Predictions of a model fitted to DFT for real and hypothetical materials

According to ML-r2SCAN+rVV10, the (10-12) surface of AlV8N9 (P63/mmc) has an electron work function of 4.26 eV.

At the ML-r²SCAN level, CaKHS2O6 (Pnma) shows an electron effective mass m* of 3.1 m_0.

At the ML-HSE level, a (001)-oriented surface of PaK2RbF8 (I-4m2) (from the bulk band edges) shows an IP of 8.43 eV.

At the ML-r²SCAN level, a (10-12)-oriented surface of RbCaSb (P6_3/mmc) shows an IP of 2.88 eV.

At the ML-r2SCAN with HSE06 band edges level, ErPt3 on top of AlGaN2 (0001) (remark: this method failed a lab check; 4f levels left out) shows a Schottky barrier Φ_n of 1.99 eV.

According to ML-HSE, a fluorine substitutional on oxygen (F_O) in GeZn2O4 (P4_2/mbc) (remark: further charges may be stable) has a (+1/0) donor level above the valence band of 3.67 eV.

According to ML-HSE, amorphous Sb43La32Ta25 oxide (remark: a learned potential made the glass) has an estimated E_gap (incl. tail states) of 4.39 eV.

According to ML-r2SCAN with hybrid band edges, the GaN/a-Y0.8B0.2O1.5 interface (remark: a learned potential made the glass; this method failed a lab check) has a conduction band step from GaN to Y0.8B0.2O1.5 of 1.87 eV.

According to ML-r²SCAN, a (112)-oriented surface of SnMoNb2 (P4_2/mmc) has an electron work function of 4.01 eV.

At the ML-RPBE level, a (121)-oriented surface of ZrScSe2 (Imm2) shows a DFT (RPBE) adsorption energy for S* of -2.67 eV.

At the ML-r²SCAN level, a dilute Au impurity in Pt shows a solution energy referenced to the solute's elemental chemical potential of 0.22 eV.

According to ML-r2SCAN+rVV10, Ac2NBr3 (Ibam) has a heat of formation of -2.24 eV/atom.